Estimates, from a fitted model

# ML-estimated bulk modulus B [gigapascals]; ML-estimated volume per atom V₀ [Å³]
CaGa2Ta2N6 170, 12.41
CaNd2Al2O7 170, 11.37
Ta7Cd 180, 18.38
Mo2Al2C 170, 13.43
Rb24Si136 80, 20.6
VSiW 240, 13.76
Ca2IrO5 120, 12.54
EuPtBi2 [I4/mmm] 62, 26.4
HfC0.5802Si0.3868 190, 14.73
Sb6Se 41, 29.5
Cr3Te3.95Se0.05 44, 23.7
Nb11(LiTe6)5 35, 26.4
Ca0.81Ba0.2Sn1.01Fe0.01Si0.98O5 120, 12.59
Co(AsS3)2 29, 20.0
monoclinic ScFe2O4 [C2/c] 150, 11.36
CsIF1.2Cl0.8 13, 30.7